Machine-learning estimates for real and hypothetical materials

Q: What does ML-r2SCAN+rVV10 give for amorphous As29Ge21S28Se22 (remark: a learned potential made the glass)?
A: The per-atom formation energy is -0.12 eV/atom.